ML-r²SCAN gives triclinic Rb₂In₂B₂P₄O₁₆(OH)₂ (P1̄, No. 2) an electronic permittivity by r2SCAN of 2.6.
ML-r²SCAN predicts that cubic BaAuP (P2₁3, No. 198) (remark: without LO-TO splitting) has a highest zone-center phonon of 290 cm-1.
ML-PBEsol predicts that the (112̄) monoclinic Y₃Sc₁₂C₂S₃ surface (C2, No. 5) has a surface energy of 1.2 J/m2.
ML-r²SCAN predicts that BaMg4Ge3 (P4/mmm) has a plasma frequency of 1.2 eV.
ML-PBEsol predicts that the (010) monoclinic La₄PtPTe₂ surface (P2/m, No. 10) has a work function of 3.4 eV.
ML-r²SCAN predicts that cubic Mg₂Zn₁₁ (Pm3̄, No. 200) has a plasma frequency of 4.8 eV.
ML-optB86b-vdW gives monoclinic Sm₂(WN₂)₃ (C2/m, No. 12) (remark: 4f levels left out) a predicted band gap of 0.0 eV.
ML-r²SCAN gives Ca4La2Y3Mg6 (P-3m1) a plasma frequency of 2.2 eV.